Machine-learning estimates, not calculations

Crystal; Functional; Remark; Work of separation W_sep [J m-2]
Na(110) on top of ZrO2-terminated BaZrO3(001); ML-predicted r2SCAN+rVV10; this method failed a lab check: a work of adhesion's change between two substrates; 0.69
AlAsO4(10-12) covered by TiAl(101); ML-predicted r2SCAN+rVV10; this method failed a lab check: work of separation; 2.9
Ru(10-10) covered by Cr3C(011); ML-predicted r2SCAN+rVV10; -; 6.12
Ba2OTe(001) covered by WO3(001); ML-predicted r2SCAN+rVV10; -; 0.39
Pnma HfSi(210) on Cmcm InBr(010); ML-predicted r2SCAN+rVV10; this method failed a lab check: work of separation; 0.7
TiPtSn(110) covered by ThTe(110); ML-predicted r2SCAN+rVV10; this method failed a lab check: work of separation; 2.01
W2B(101) covered by Ti2O(10-10); ML-predicted r2SCAN+rVV10; -; 5.49
Pt3Ge(101) covered by Au(100); ML-predicted r2SCAN+rVV10; -; 2.64
V(110) on Nb2C(01−12) (anti-CdI2 structure); ML-predicted r2SCAN+rVV10; this method has passed no lab check, and failed one on pairs that react; 4.29
W5Si3(101) covered by WC(11-20); ML-predicted r2SCAN+rVV10; -; 5.53
Ta5Ge3(110) covered by TiSi2(111) (Fddd); ML-predicted r2SCAN+rVV10; -; 3.81
Na(110) on Ta-ended TaN(10−11) (tungsten carbide structure); ML-predicted r2SCAN+rVV10; this method has passed no lab check, and failed one on pairs that react; 1.34
I4/mcm Ir3Si(101) on Im-3m Ta(111); ML-predicted r2SCAN+rVV10; -; 5.7
cubic GaN(110) covered by Nb(110); ML-predicted r2SCAN+rVV10; this method failed a lab check: work of separation; 3.65
Co2Si(100) covered by A15 W(100); ML-predicted r2SCAN+rVV10; -; 6
Im-3m Li(110) on P6222 NbGe2(0001); ML-predicted r2SCAN+rVV10; -; 1.95
MgGeAs2(110) covered by TaNi2(001); ML-predicted r2SCAN+rVV10; this method failed a lab check: work of separation; 2.82
Cu3VSe4(110) covered by YScO3(100); ML-predicted r2SCAN+rVV10; -; 1.02
Al3Sc(111) on top of TiSi(110); ML-predicted r2SCAN+rVV10; this method has passed no lab check, and failed one on pairs that react; 2.29
BaO(100) covered by Zr3Te(100); ML-predicted r2SCAN+rVV10; this method failed a lab check: work of separation; 1.54
NbIr(110) covered by Ni3P(110); ML-predicted r2SCAN+rVV10; -; 4.02
monoclinic BiVO4(010) covered by Li(100); ML-predicted r2SCAN+rVV10; this method failed a lab check: work of separation; 2.1
ε-GaSe(0001) covered by RbErO2(10-14); ML-predicted r2SCAN+rVV10; -; 0.39
Pnnm CaCl2(010) on I4/mmm Ba4Sb2O(101); ML-predicted r2SCAN+rVV10; -; 0.46
ZrPtGe(101) covered by ZrTe(11-20); ML-predicted r2SCAN+rVV10; -; 2.06
Rb2ZnCl4(001) covered by β-Co(100); ML-predicted r2SCAN+rVV10; this method failed a lab check: work of separation; 0.47
CuInSe2(110) covered by CuGaO2(01-12); ML-predicted r2SCAN+rVV10; -; 0.48
Re(0001) covered by Dy(10-11); ML-predicted r2SCAN+rVV10; -; 3.82
Pm-3m PrCd(100) on P4/nmm PaAs2(001); ML-predicted r2SCAN+rVV10; -; 2.17
CoPt(101) covered by HfW2(100); ML-predicted r2SCAN+rVV10; -; 4.49
Pm-3m VIr3(110) on Fd-3m Si(110); ML-predicted r2SCAN+rVV10; this method failed a lab check: work of separation; 4.96
AlInP2(100) [zincblende (110)] covered by Li2Te(111); ML-predicted r2SCAN+rVV10; -; 0.5